Machine-learning estimates, not calculations

Calculations on Pt3Sn(111) deposited on anatase-structured TiO2(001) with estimated r2SCAN+rVV10 (remark: this method failed a lab check: a work of adhesion's change between two substrates) yield a work of separation of 0.89 J/m². With estimated r2SCAN+rVV10, we obtain for Ni3Si(110) deposited on Ge(110) (remark: this method failed a lab check: work of separation) a work of separation of 3.59 J/m². With estimated r2SCAN+rVV10, we obtain for Ba(110) deposited on MoO3(100) (remark: this method failed a lab check: a work of adhesion's change between two substrates) a work of separation of 3.84 J/m². With estimated r2SCAN+rVV10, we obtain for Sr(10-10) deposited on InN(0001)B (remark: this method failed a lab check: work of separation) a work of separation of 2.86 J/m².